None of the values below was calculated or measured; each is a machine-learned estimate of what the named method would yield. Some random noise has been added.

Here the segregation energy (best interface site versus semiconductor bulk, negative values favour pile-up) for interstitial fluorine at the junction of Zn and Si (111) (remark: an idealized interface) is given by ML-r2SCAN as -1.1 eV.
Question: For a single platinum interstitial at the interface of Ga0.7La0.3O1.5 on Si (001) (remark: an idealized interface; a learned potential made the glass), what is the best-site segregation energy in ML-r2SCAN? Answer: -0.6 eV.
The ML-r2SCAN result for the segregation energy of substitutional selenium at the interface between VNi2 and Ge (001) (remark: an idealized interface) is -2.1 eV.
Estimated minimum segregation energy (interface minus semiconductor interior, at the most favourable site) for substitutional aluminum placed at the TaNi2-on-Si (111) interface (remark: an idealized interface) (ML-r2SCAN): -1.9 eV.
The ML-r2SCAN value of the interfacial segregation energy for nitrogen on a host lattice site at an interface site in the TaB2/SiGe (110) stack (remark: an idealized interface) is -2.44 eV.
